Output of a DFT surrogate for possibly hypothetical materials (not simulated directly)

Within ML-HSE06, amorphous Si32.7Y2.1O58.7N6.5 (remark: a learned potential made the glass) is found to have an estimated gap with tail states of 5.11 eV.
Pd5Co3 (No. 65) was studied in ML-r2SCAN, where its shear modulus equals 68 GPa.
Sn5ZrSr4O16 (No. 8) was studied in ML-r2SCAN, where its shear modulus equals 61 GPa.
Within ML-r²SCAN with HSE06 band edges, a S substitutional on O in zinc metaphosphate (No. 15) (at the allowed chemical potentials that minimize its formation energy) (remark: further charges may be stable) is found to have a formation energy with Fermi level in mid gap of 0.89 eV.
Migration of the Te vacancy in BiSb3Te6 (No. 166) (ion charge: -2, path: the easiest) was studied in ML-HSE06 on a learned potential's paths, where its migration barrier equals 1.00 eV.
Within ML-r2SCAN, barium hexafluoropalladate(IV) (No. 166) is found to have a mean lattice thermal conductivity with one isotope of each element at 300 K by the Boltzmann equation in r2SCAN of 2.10 W/(m K).
amorphous Sb25As8Se67 was studied in ML-r²SCAN+rVV10 (remark: a learned potential made the glass), where its density equals 4.96 g/cm³.
Cu4Mg (No. 87) was studied in ML-r2SCAN, where its shear modulus equals 42.2 GPa.
Within ML-HSE06, NaCaAs (P-62m) is found to have an estimated band gap of 1.76 eV.
an amorphous SiO2/HfO2 stack with an oxide layer whose cations are 75% lanthanum and 25% europium was studied in ML-r2SCAN (remark: a learned potential made the glass; this method failed a lab check; the HfO2 is largely crystalline), where its threshold shift equals -0.597 V.
SnAlPO6 (No. 149) was studied in ML-r²SCAN, quasi-harmonic to first order, where its mean linear thermal expansion at 300 K by r2SCAN equals 4.9 10⁻⁶/K.
Within ML-r²SCAN with HSE06's shift, amorphous germanium-antimony-selenium (30 at.% Ge, 52 at.% Sb and 18 at.% Se) (remark: a learned potential made the glass; this method failed a lab check) is found to have an estimated Tauc gap of 0.27 eV.
a Zn (0001) coating on NaCl (110) was studied in ML-r²SCAN+rVV10 with HSE06 band edges, where its electron barrier equals 2.83 eV.
the junction between In0.8125Al0.0625Ga0.125Sb and InAs0.625P0.375 on a (001) In0.3125Ga0.6875Sb substrate was studied in ML-HSE06 with spin–orbit coupling (remark: this method failed a lab check), where its hole barrier from the first layer into the second equals 0.65 eV.
Within ML-r2SCAN, V2Fe2CoZnO10 (No. 31) (300 K) is found to have an isotopically pure lattice thermal conductivity of 3.8 W/(m K).
Within an ML model of a dielectric-dependent hybrid with spin–orbit coupling, the junction between SrHfO3 and BaTiO3 on a (001) BaTiO3 substrate (remark: this method failed a lab check) is found to have a hole barrier from the first layer into the second of -0.82 eV.